According to ML-r2SCAN meta-GGA, Li3Pt4Al in Im-3m, No. 229 has an energy of formation of -0.78 eV/atom. According to ML-r2SCAN+rVV10, Cs2TlInSb2 in P-1 (remark: without LO-TO splitting) has a top optical phonon of 164 cm-1. According to ML-r2SCAN+U, YTi3(BO3)4 in C2, No. 5 has a bulk modulus of 170 GPa. According to ML-r2SCAN meta-GGA, SrSi2Ag14Ir8Pd22 in R-3m has a plasma frequency of 3.26 eV. According to ML-HSE06 hybrid DFT, KTlPtF6 in P-31c, No. 163 has an electronic permittivity of 2.46. At the ML-r2SCAN+rVV10 level, AlFeO in P3m1 shows a predicted band gap of 0.00 eV. At the ML-r2SCAN+rVV10 level, a neutral vanadium vacancy in VS2 in P-3m1, No. 164 (under vanadium-rich conditions) shows a defect formation energy of 4.58 eV. At the ML model of a learned potential level, amorphous Si0.48La0.45Ti0.07O1.77 shows a density of 4.39 g/cm³. According to ML-r2SCAN+rVV10, amorphous Ge54Si35P11 oxide (remark: a learned potential made the glass) has a Young's modulus of 53 GPa. At the ML-r2SCAN meta-GGA level, CaPt2ZnIn in I-4m2, No. 119 shows a predicted band gap of 0.00 eV. At the ML-r2SCAN+U+rVV10 and HSE06 level, Li18Zn2CoO12 in C2/m, No. 12 shows a static permittivity of 9.0. According to ML-HSE06 on a learned potential's paths, Be migration by the interstitial mechanism in Be2TiO4 in P4322 (charge: 2, path: the easiest) has a migration barrier of 0.56 eV. At the ML-r2SCAN+rVV10 level, amorphous Hf0.87Nb0.13O2.06 (remark: a learned potential made the glass) shows a density of 8.83 g/cm³. According to ML-r2SCAN meta-GGA, Sr2Ag3ZnSi4 in P-4m2, No. 115 has an energy of formation of -0.24 eV/atom. According to ML-r2SCAN meta-GGA, a neutral Au vacancy in Pm3Au in Cmcm (Au-rich) has a defect formation energy of 2.44 eV. According to ML-r2SCAN meta-GGA, GdMgMn in Fd-3m, No. 227 has a predicted band gap of 0.00 eV. At the ML-r2SCAN+rVV10 level, V9Zn2Ni5S3 in Pbam, No. 55 shows a bulk modulus of 155 GPa. At the ML-r2SCAN on a learned potential's paths level, migration of the Fe vacancy in CsFeO2 in Pna2_1, No. 33 (ion charge: 3, path: the easiest) shows a migration barrier of 1.53 eV. According to ML-r2SCAN meta-GGA, Li8Sb2S in Immm, No. 71 has a hole mass of 0.46 m_e. At the ML-r2SCAN meta-GGA level, a (100)-oriented Co7Ni2MoPt8 surface in P4/nmm, No. 129 shows a work function of 4.73 eV. According to ML-r2SCAN meta-GGA, the (010) surface of Ca7PbTi16O40 in Fmm2 has an ionization energy of 6.56 eV. At the ML-r2SCAN+rVV10 level, amorphous Ba41H37N22 at 2.363 g/cm³ (remark: a learned potential made the glass) shows a Young's modulus of 47.5 GPa. According to ML-RPBE, the (201) surface of ScHf3N4 in Cmmm has an adsorption energy of OH by RPBE of -1.66 eV. According to ML-r2SCAN+U, LiCrGe2O6 in R-3 has a mean electron mass of 3.7 m_e. According to ML-r2SCAN meta-GGA, a (131)-oriented Ta5ZrC6 surface in C2/m, No. 12 has a work function of 3.38 eV. At the ML-HSE06 hybrid DFT level, CaCr(SnO3)2 in P-1 shows a predicted band gap of 1.65 eV. At the ML-HSE06 + spin-orbit coupling level, In0.625Ga0.375As0.5625Sb0.4375/MgSe on GaSb(001) (remark: this method failed a lab check) shows an electron barrier from the first layer into the second of 1.00 eV. At the ML-HSE06 hybrid DFT level, Li4Zn4O7 in Pm, No. 6 shows a predicted band gap of 2.65 eV. At the ML-r2SCAN+rVV10 level, FeAl2GeAs4 in I-4 shows a shear modulus of 37.1 GPa. According to ML-r2SCAN+rVV10, CrO2Br2 in Cc, No. 9 has a hole mass of 3.6 m_e. At the ML-r2SCAN+rVV10 level, the TaN-terminated Ta2N(11−21)/Al(001) interface (remark: this method failed a lab check) shows a work of separation of 3.13 J/m². At the ML-r2SCAN meta-GGA level, Ca7MgSn5Au5 in P4_2/mmc, No. 131 shows an energy of formation of -0.79 eV/atom.